Neither calculated nor measured, every value below is a machine-learned model's estimate of what the named method would find. Some random noise has been added.

For a system consisting of the Te monovacancy and a single Pd atom replacing Te side by side in monolayer MoTe₂, the ML-HSE06 neutral binding energy (referenced to the two isolated neutral defects, positive if pairing is favoured) is about 0.33 eV.
What does ML-r²SCAN give for the interface segregation energy (referenced to the dopant inside the semiconductor, negative if the best interface site attracts it) of one Sb atom in place of a host Ge atom at the plane of contact between a-La₂O₃ and Ge(001) (remark: an idealized interface; a learned potential made the glass)? about -0.5 eV.
With the ML-r²SCAN functional, the segregation energy (final minus initial energy as the dopant leaves the semiconductor interior for the best interface site) for interstitial Mn at the interface between Zn and Ge(001) (remark: an idealized interface) works out to about -2.07 eV.
ML-HSE06 puts the binding energy E_b (neutral defects, > 0 is attractive) for a defect pair of the S vacancy and Ca substituting for W in tungstenite (tungsten disulfide) (No. 194) at 1.4 eV.
Question: For a Ni$_\text{i}$-Be$_\text{Ti}$ pair in rutile (TiO$_2$), what is the complex binding energy (energy cost of separating the pair) for neutral defects in ML-HSE06? Answer: 4.42 eV.
[ML-r²SCAN] The work of adhesion (energy per area to part the interface into relaxed surfaces, leaving the impurity where the energy is lower) for the Ag(111)/LaOBr(001) interface after the addition of Ti impurities at 8.2e14 cm⁻² (remark: not checked against measurements) is 0.5 J m⁻².
Next is Br replacing O next to an Au interstitial in C-type scandia, where ML-HSE06 puts the complex binding energy for neutral pair from neutral constituents (energy released on pairing) at 2.34 eV.
As for substitutional niobium on the aluminum site adjacent to substitutional manganese on the aluminum site in zinc-blende aluminum arsenide (F-43m), the pairing energy (neutral defects, energy cost of separating the pair) with ML-HSE06 comes out at 0.6 eV.
Property: binding energy (positive if they attract) (between neutral defects); system: Li on Al's site next to interstitial Mo in rhombohedral LaAlO3 (R-3c); ML-HSE06 value: 7.0 eV.
ML-r2SCAN+rVV10 | Si-terminated Ti₃SiC₂(0001) covered first with Zr at a coverage of 0.92 ML and then with AgMg(110) (remark: this method has passed no lab check, and failed one on pairs that react) | relaxed interfacial work of separation | 2.69 J m⁻²
According to ML-HSE06, the binding energy (neutral defects, energy released on pairing) for a defect pair of Mg substituting for Si and Li substituting for Si (MgSi–LiSi) in zinc-blende SiGe (chemically ordered alloy) equals 1.3 eV.
Q: What is the ML-r²SCAN segregation energy (negative when the best interface site is more stable than a site inside the semiconductor) for an interstitial Au atom at the NbGe₂/Si(001) interface (remark: an idealized interface)? A: -2.3 eV.
The binding energy (positive if they attract) (between neutral defects) for the Cu–Na complex (Cu_{i}–Na_{i}) in diamond-cubic germanium, according to ML-HSE06, is 0.9 eV.
